Within ML-DFT-HSE06, YAg2GaS4 (space group P1) is found to have a predicted electronic band gap of 2.0 eV.
monoclinic K3Pb2PaS6 (space group C2/m) was studied in ML-DFT-HSE06, where its predicted electronic band gap equals 2.7 eV.
monoclinic Ag2BeGeSe2S2 (space group C2) was studied in ML-G0W0 with spin-orbit coupling, where its predicted electronic band gap equals 2.0 eV.
Within ML-DFT-HSE06, monoclinic LiPtF5 (space group C2/c) is found to have a predicted electronic band gap of 3.2 eV.
cubic RbMnGa3 (space group Pm-3m) was studied in ML-DFT-HSE06, where its predicted electronic band gap equals 0.0 eV.
triclinic C22H18CuTm2N2O18 (space group P-1) was studied in ML-DFT-HSE06 (remark: 4f levels left out), where its predicted electronic band gap equals 4.0 eV.
Within ML-DFT-HSE06, rhombohedral Ca2CdGeO6 (space group R-3) is found to have a predicted electronic band gap of 2.6 eV.
trigonal BaScIrO6 (space group P-31c) was studied in ML-DFT-HSE06, where its predicted electronic band gap equals 0.4 eV.